Estimated by a model fitted to DFT

- 4H-SiC, Ru replacing a Si atom next to substitutional Se on the C sublattice: ML-predicted HSE06 neutral binding energy 2.39 eV
- monoclinic HfO2, 1NN complex of Li at an interstitial site with an interstitial F atom: ML-estimated HSE06 binding energy of the complex formed via F_i(0) + Li_i(+1) → F_i–Li_i(+1) 0.45 eV